| Compound | Method | Remark | Result |
|---|---|---|---|
| Ga0.1875In0.8125As/Ga0.125In0.875As heterojunction on InP(001) | ML-HSE06 + SOC | this method failed a lab check | conduction band lineup (In0.875Ga0.125As measured from In0.8125Ga0.1875As) -0.02 eV |
| GaAs/Zn0.6875Hg0.3125Se heterojunction on GaAs(001) | ML-HSE06 + SOC | this method failed a lab check | conduction band lineup (Hg0.3125Zn0.6875Se measured from GaAs) -0.53 eV |